Surrogate-model predictions for possibly hypothetical materials.

With ML-DFT-HSE06, we obtain for AuF6In (R-3) a high-frequency dielectric constant of 2.68.
Calculations on Ag2F16Na2Pt3 (C2/c) with ML-DFT-HSE06 yield a high-frequency dielectric constant of 2.71.
Calculations on Li7O6Os (R-3c) with ML-DFT-HSE06 yield a high-frequency dielectric constant of 3.62.
With ML-r2SCAN and r2SCAN+rVV10, we obtain for Ba3Bi2Ra6S6 (P-31m) a high-frequency dielectric constant of 6.09.
With ML-DFT-r2SCAN, we obtain for CaF9PbPt (R-3) a r2SCAN high-frequency relative permittivity of 2.72.
Calculations on Ba2FFrGeO4 (I4/mcm) with ML-DFT-r2SCAN yield a r2SCAN high-frequency relative permittivity of 3.29.
Calculations on Cl3F6GaSr3 (P6_3/m) with ML-DFT-HSE06 yield a high-frequency dielectric constant of 2.57.
With ML-DFT-r2SCAN, we obtain for Ge2Li2Mg2Se3Sr2Te4 (R-3m) a high-frequency dielectric constant of 8.7.
Calculations on SrCuSbS3 (Pbam) with ML-DFT-HSE06 yield a high-frequency dielectric constant of 7.33.
Calculations on CuMnO6Te (Pna2_1) with ML-r2SCAN+U and PBEsol+U yield a high-frequency dielectric constant of 9.5.
With ML-DFT-r2SCAN, we obtain for BaCs2MnO3 (P-3m1) a r2SCAN high-frequency relative permittivity of 3.88.
Calculations on Ge3MoO6 (C222_1) with ML-DFT-r2SCAN yield a r2SCAN high-frequency relative permittivity of 4.91.
Calculations on Ba2BiFeSe5 (Pnma) with ML-r2SCAN+rVV10 and HSE06 yield a high-frequency dielectric constant of 7.15.
With ML-DFT-HSE06, we obtain for eskolaite (chromia) a high-frequency dielectric constant of 5.18.
With ML-r2SCAN and HSE06, we obtain for AgAsF12Mn2 (Pm) a high-frequency dielectric constant of 2.32.
Calculations on MgSb2 (I4_122) with ML-DFT-HSE06 yield a high-frequency dielectric constant of 12.2.
Calculations on Cs2KO8Rb3Ta2 (R3) with ML-DFT-r2SCAN yield a high-frequency dielectric constant of 2.61.
Calculations on Ag5Al3B2S10 (I-4) with ML-B3LYP yield a high-frequency dielectric constant of 5.49.
With ML-DFT-r2SCAN, we obtain for Cs2HO8Ta (I-42m) a r2SCAN high-frequency relative permittivity of 2.55.
Calculations on FeKNaO10Zr4 (P-1) with ML-r2SCAN+U and HSE06 yield a high-frequency dielectric constant of 3.58.
With ML-r2SCAN+U and HSE06, we obtain for Cu5Mn2O10 (P-1) a high-frequency dielectric constant of 5.59.
Calculations on LaOPZn (P4/nmm) with ML-DFT-HSE06 yield a high-frequency dielectric constant of 7.81.
With ML-DFT-r2SCAN, we obtain for copper cadmium germanium selenide (I-4) a r2SCAN high-frequency relative permittivity of 12.2.
Calculations on barium calcium tungstate (P2_1/c) with ML-DFT-r2SCAN yield a r2SCAN high-frequency relative permittivity of 4.19.
With ML-DFT-r2SCAN, we obtain for CrGe2PSSe8 (C2/m) a r2SCAN high-frequency relative permittivity of 8.2.
With ML-r2SCAN+U and HSE06, we obtain for Sr5La2Mn3Rh2O17 (C2/c) a high-frequency dielectric constant of 6.63.
Calculations on As4SeTe3W2 (Pm) with ML-DFT-r2SCAN yield a high-frequency dielectric constant of 13.7.
Calculations on magnesium metaphosphate (C2/m) with ML-DFT-HSE06 yield a high-frequency dielectric constant of 2.51.
With ML-DFT-HSE06, we obtain for Cd4PoSSe2 (I-42m) a high-frequency dielectric constant of 6.77.
Calculations on Sr4MnRuO8 (Cmmm) with ML-r2SCAN+U and HSE06 yield a high-frequency dielectric constant of 4.75.
Calculations on In2S8Zn5 (C2) with ML-DFT-r2SCAN yield a r2SCAN high-frequency relative permittivity of 5.58.
Calculations on KCaMoCl6 (P-31c) with ML-DFT-HSE06 yield a high-frequency dielectric constant of 2.70.